Estimates, from a fitted model

For each compound: ML-estimated mean atomic volume [Å³]; ML-estimated bulk modulus [GPa]; ML-estimated thermal conductivity k [W/(m K)]
monoclinic Au3O6Pr (C2/c) = 13.81, 130, 4.3
Fe2K3 = 40.6, 11, 10
Ag2BaO12P4 = 13.83, 52, 1.2
F12Hf3OTl2 = 14.32, 67, 1.0
Ba3K4Te9 = 39.6, 19, 1.0
GaH12C4ISe = 12.73, 9, 1.7
C6O2NIF4 = 14.71, 9, 1.5
Co3NiO = 10.71, 170, 16